# Predictions of a model fitted to DFT for real and hypothetical materials (not calculations)

ML-r2SCAN with HSE06 band edges gives WSi2 on 4H-SiC(000-1) (remark: this method failed a lab check) an n-SBH of 1.54 eV.
ML-r2SCAN with HSE06 band edges gives YC2 on diamond(001) (remark: this method failed a lab check) an n-SBH of 4.44 eV.